Machine-learning estimates, not calculations

cubic ruthenium aluminide (111) on top of rhombohedral titanium(III) oxide (0001)
functional: ML-predicted r2SCAN+rVV10
interfacial work of separation: 3.2 J/m²

Pnma SrSnO3(010) on Pnma Sb2Se3(100)
functional: ML-predicted r2SCAN+rVV10
interfacial work of separation: 0.4 J/m²

tetragonal tantalum dioxide (100) on top of hexagonal LiPd(10-10)
functional: ML-predicted r2SCAN+rVV10
interfacial work of separation: 1.2 J/m²

rhombohedral chromia(01-12) on top of monoclinic indium tantalate (010)
functional: ML-predicted r2SCAN+rVV10
interfacial work of separation: 2 J/m²